Estimates, from a fitted model

# ML-estimated bandgap [eV]; ML-estimated heat conductivity [W/(cm K)]; ML-estimated atomic volume [Å³ per atom]; ML-estimated hardness [gigapascals]; ML-estimated formation enthalpy [eV/atom]
Al2Hg4Se7: 1.39 0.0063 26.1 1.24 -0.53
La1.5Ce0.5O3: 2.82 0.0241 16.89 7.0 -3.76
Li3.92Al1.08TeO6: 5.02 0.0240 9.39 5.7 -2.34
DyO9Ta3: 4.08 0.0215 12.21 8.8 -3.30
Eu2GeO4: 2.32 0.0302 15.55 5.9 -2.87
Zr0.21Ti0.79S3: 1.15 0.0290 18.87 3.09 -1.32
Cu0.9Ag0.1N: 1.57 0.0318 12.06 3.56 0.46
In3SiMo3Cl3O14: 3.34 0.0207 16.73 3.86 -1.98